Machine-learning estimates, not calculations

Within surrogate r²SCAN+rVV10, the I4/mcm Ta2Ni(211)/Fm-3m Co2MnSi(111) interface is found to have a work of separation per unit area of 5.2 J/m^2.
Within surrogate r²SCAN+rVV10, Fm-3m Rb2PtCl6(111) on Fd-3m Si(111) is found to have a work of separation per unit area of 1.4 J/m^2.